These calculated values have been blurred a little, so none is exact

approximate r2SCAN run on HfO2 (space group Pca21), C_O–V_O pair with charge 0, polar orthorhombic finished: long-range migration barrier (along [0 0 1]) = 1.24 eV
approximate r2SCAN run on ZrO2 (space group P21/c), Al migration by the vacancy mechanism, monoclinic, on Zr's site, paired with a vacancy of Zr, charge -5 (remark: The guest and the vacancy have formal charges of one sign, so they may repel, and be kept together only by the definition) finished: kinetic barrier to long-range diffusion (along [0 0 1]) = 2.01 eV